Machine-learning estimates for materials that may not exist (not first-principles results)

Cs2LuScSe4 [P-3m1] was studied in ML-r2SCAN+rVV10, where its cohesive energy equals 4.6 eV/atom.